Machine-learning estimates, not calculations

Crystal  Space group  System  Functional  Result
4H-SiC  P63mc  O on Si's site next to Te on C's site  estimated HSE  binding energy (positive if they attract) (between neutral defects) 3.62 eV
monoclinic hafnium oxide  P21/c  Li_Hf–Mg_Hf center  surrogate HSE  binding energy (positive if they attract) (Fermi level at the host's own trapped hole's level) -0.04 eV
m-zirconia  -  In_Zr–Zn_Zr center  surrogate HSE  binding energy (positive if they attract) (In_Zr(-1) + Zn_Zr(0) → In_Zr–Zn_Zr(-1)) 0.64 eV
wurtzite GaN  P63mc  Nb on Ga's site next to Si on Ga's site  estimated HSE  binding energy (positive if they attract) (Fermi level at the valence band's top) -0.84 eV
theta-alumina  -  Mn_Al–F_i center  estimated HSE  binding energy (positive if they attract) (Fermi level at mid-gap) 0.6 eV
wurtzite ZnO  P63mc  F on O's site next to Si on Zn's site  estimated HSE  binding energy (positive if they attract) (between neutral defects) -1.35 eV
beta-gallium oxide  -  Mn_Ga–Ni_Ga center  ML-predicted HSE  binding energy (positive if they attract) (Mn_Ga(-1) + Ni_Ga(-1) → Mn_Ga–Ni_Ga(-2)) -0.36 eV
cubic boron nitride (BN)  F-43m  B_i–Ni_i center  ML-HSE  binding energy (positive if they attract) (Fermi level at the valence band's top) -1.25 eV